Estimated by a model fitted to DFT

tetragonal TiH2(101) grown on cementite-type Cr3C(011) by ML-predicted r2SCAN+rVV10 -> separation work 3.61 J/m2
marcasite-type CuSe2(010) grown on tetragonal NbPd3(112) by ML-predicted r2SCAN+rVV10 -> separation work 1.9 J/m2
P63/mmc WB2(0001) on R-3m Sr3P2O8(01-15) by ML-predicted r2SCAN+rVV10 (remark: this method failed a lab check: work of separation) -> separation work 1.31 J/m2
tetragonal HfSiS(001) grown on β′-TaRu(110) by ML-predicted r2SCAN+rVV10 -> separation work 1.91 J/m2
P4/mmm Ba2Nb5O9(001) on P3121 Te(10-10) by ML-predicted r2SCAN+rVV10 (remark: this method failed a lab check: work of separation) -> separation work 0.94 J/m2
P-3m1 Hf2N2S(01-11) on Fd-3m C(100) by ML-predicted r2SCAN+rVV10 -> separation work 2.3 J/m2
Pm-3m NdCd(100) on Ibam Ti6Ge5(010) by ML-predicted r2SCAN+rVV10 -> separation work 2.69 J/m2
trigonal AgScSe2(10-14) grown on PbFCl-type CaHBr(001) by ML-predicted r2SCAN+rVV10 -> separation work 0.35 J/m2
trigonal Ta2C(0001) grown on hexagonal Ni3N(0001) by ML-predicted r2SCAN+rVV10 -> separation work 5.64 J/m2
tetragonal CuInSe2(101) grown on trigonal MgAl2C2(10-11) by ML-predicted r2SCAN+rVV10 -> separation work 0.85 J/m2
Pnma LaFeO3(110) on Pnma LaBO3(011) by ML-predicted r2SCAN+rVV10 -> separation work 1.31 J/m2
cubic Pd16S7(110) grown on cubic GaN(110) by ML-predicted r2SCAN+rVV10 (remark: this method failed a lab check: work of separation) -> separation work 1.99 J/m2
Ba(110) on Sr-ended SrHfO3(101) (orthorhombic perovskite structure) by ML-predicted r2SCAN+rVV10 (remark: this method failed a lab check: a work of adhesion's change between two substrates) -> ideal work of separation (W_sep) 0.87 J/m2
hexagonal WN(0001) grown on trigonal SrZn2As2(10-11) by ML-predicted r2SCAN+rVV10 (remark: this method failed a lab check: work of separation) -> separation work 2.03 J/m2
Pm-3m FeNi3(100) on Pbcn W2C(111) by ML-predicted r2SCAN+rVV10 -> separation work 4.6 J/m2
B2 TiRe(100) grown on α-Ti3SiC2(0001) by ML-predicted r2SCAN+rVV10 -> separation work 6.61 J/m2